Estimates, from a fitted model

# ML-estimated forbidden gap [eV]; ML-estimated enthalpy of formation [eV/atom]; ML-estimated indentation hardness [HV]; ML-estimated Debye temperature [K]
MnSmCsTe3 (#63) | 1.5, -1.26, 130, 140
Na2GeTe3 | 1.0, -0.61, 99, 150
Gd5Nb3S3O24 | 4.2, -2.90, 523, 380
RbTb1.95Er0.05Ag3Te5 | 1.2, -0.99, 137, 170
Ca3Ho2S20Ag3P5 | 2.6, -1.04, 244, 270
Bi0.01Mo0.99O3 | 2.9, -1.92, 523, 400
Gd2SiSe3O14 | 5.2, -1.99, 462, 340
AgK3C4O4N4 | 4.0, -0.81, 136, 220
Mn2SnWO6 | 2.1, -2.01, 614, 360
Ge0.99Si0.01S | 1.6, -0.37, 152, 270
CrGaO6Tm2 | 3.3, -3.17, 1366, 490
PbGaAlO4 | 4.0, -2.35, 615, 340
Cu3Sb0.88Sn0.12S4 | 0.9, -0.31, 243, 300
Pb2Rb3Br7 | 2.9, -1.46, 29.1, 120
Na2TiWO6 | 3.1, -2.58, 610, 480
Ca2Si0.85Sn0.15Se4 | 2.4, -1.51, 251, 240
SrNi2N2 | 0.66, -0.43, 659, 370
Ag3Tb2RbSe5 (#63) | 1.7, -1.26, 135, 200
CeVBrO4 | 1.9, -2.86, 497, 320
AsAg3Mo2S8 | 1.6, -0.39, 171, 190
Tl0.94In0.9Sn0.06Se2 | 1.5, -0.56, 107, 150
Li0.8Na0.2Mo2AsO9 (Pmmn) | 3.2, -1.88, 453, 370
EuFe0.95Ag0.05Se3 | 0.76, -1.15, 217, 200
Sn0.93Bi0.07O2 (P42/mnm) | 3.8, -1.95, 1190, 530